These calculated values have been blurred a little, so none is exact.

At the approximate DFT-HSE06 level, the [0 1 0] migration barrier for platinum interstitial migration in ordered crystalline InGaZnO4 (doubly positive) is about 2.23 eV.
The value we adopt for the approximate r²SCAN+rVV10 with HSE06 band edges electron Schottky barrier of Pt(111) on SnO2-ended BaSnO3(001) (cubic perovskite structure) is 0.39 eV.
Checked the approximate DFT-HSE06 migration barrier for 3D percolation for H migration by the interstitial mechanism in AlAs (F-43m, zinc-blende, charge -1) and got about 2.18 eV.
For a substitutional Ga dopant on the Si site with 6 Ti and 2 Si neighbours (site 8) in an amorphous Ti0.50(Si,Ge)0.50 contact layer on Si0.5Ge0.5 (sample 4), the approximate r²SCAN (VASP, relaxed) ΔSBH for electrons is about 0.03 eV.
The E_b for Ga_{Si}′ + Ga_{Si}′ ⇌ (Ga_{Si}-Ga_{Si})′′ (positive means attraction) that approximate DFT-HSE06 assigns to Ga on Si's site next to Ga on Si's site in alpha-quartz SiO2 (P3221) is -1.49 eV.
If you need the upper-bound migration barrier for 2D percolation within the (0 1 0) plane for F migration by the interstitial mechanism in HfO2 (Pca21, polar orthorhombic, charge -1), approximate DFT-r2SCAN gives about 1.6 eV.
Question: For Ti3SiC2 on CdSe(0001) (remark: this method failed a lab check: a barrier's change between two contacts on one III–V crystal; this method failed a lab check: a barrier's change between two nitrides or other such compounds on Si or Ge), what is the hole Schottky barrier in approximate r²SCAN with HSE06 band edges? Answer: 2.00 eV.
Approximate PBE0 puts the (+/2+) CTL above the VBM for Si on Al's site next to a vacancy of Al in theta-Al2O3 (C2/m) (remark: the host may rearrange around Si_Al–v_Al(+2); the host may rearrange around Si_Al–v_Al(+1)) at about 0.4 eV.
In approximate DFT-HSE06, the (2+/3+) CTL above the VBM associated with a silicon substitutional on lanthanum next to a zirconium substitutional on lanthanum in hexagonal La2O3 (remark: the host may rearrange around Si_La–Zr_La(+3)) is 0.84 eV.
